P63/mmc MoSe2(0001) on Pnma LaCrO3(001) | ML-r2SCAN+rVV10 (remark: this method failed a lab check) | work of separation: 0.4 J/m²
Cu(100) deposited on CoAl2O4(100) | ML-r2SCAN+rVV10 (remark: this method failed a lab check) | work of separation: 1.6 J/m²
Ta2C(0001) deposited on MgGeAs2(001) | ML-r2SCAN+rVV10 (remark: this method failed a lab check) | work of separation: 3.3 J/m²
Rb2O(111) deposited on Pt3Si(110) | ML-r2SCAN+rVV10 (remark: this method failed a lab check) | work of separation: 0.9 J/m²
Pbca HfO2(001) on P63/mmc WSe2(0001) | ML-r2SCAN+rVV10 (remark: this method failed a lab check) | work of separation: 0.3 J/m²
I41/amd Sn(110) on P-62m Pt2Ge(10-10) | ML-r2SCAN+rVV10 (remark: this method failed a lab check) | work of separation: 2.4 J/m²
Pm-3m LuMg(100) on Pbca ZnSb(001) | ML-r2SCAN+rVV10 (remark: this method failed a lab check) | work of separation: 2.6 J/m²
ZnSnP2(110) deposited on HfS2(0001) | ML-r2SCAN+rVV10 (remark: this method failed a lab check) | work of separation: 0.2 J/m²
Sb(0001) deposited on ZrC(100) | ML-r2SCAN+rVV10 (remark: this method failed a lab check) | work of separation: 0.8 J/m²
Pd(100) deposited on cubic C(100), fit 2 | ML-r2SCAN+rVV10 (remark: this method failed a lab check) | work of separation: 4.7 J/m²
AlPO4(0001) deposited on Sr2TiO4(001) | ML-r2SCAN+rVV10 (remark: this method failed a lab check) | work of separation: 2.2 J/m²
hexagonal CdS(10-10) deposited on BaS3(101) | ML-r2SCAN+rVV10 (remark: this method failed a lab check) | work of separation: 0.6 J/m²